Formula & Space group & Method & Result \\
\hline
Ti$_6$Pt$_{17}$ & P$\bar{6}$m2 & ML-DFT-r2SCAN & estimated band gap 0.00 eV \\
Zr$_5$Mo$_4$N & R$\bar{3}$m & ML-DFT-r2SCAN & energy of formation -0.37 eV/atom \\